ML estimates for real and hypothetical materials.

| Crystal | Space group | Theory | Remark | Result |
|---|---|---|---|---|
| Mg2SnCoGe2 | Ibam | ML-r2SCAN | - | plasma frequency 3.30 eV |
| In0.4375Al0.5Ga0.0625Sb/In0.4375Al0.375Ga0.1875Sb on a (001) In0.25Al0.75Sb substrate | - | ML-HSE06+SOC | this method failed a lab check | valence band offset Ev(first layer) − Ev(second layer) -0.06 eV |